{"formula": "In0.6875Ga0.3125As/In0.75Al0.25As0.5P0.5 on InAs0.5625P0.4375(001)", "xc": "ML-HSE06+SOC", "remark": "this method failed a lab check", "hole barrier from the first layer into the second [eV]": 0.3}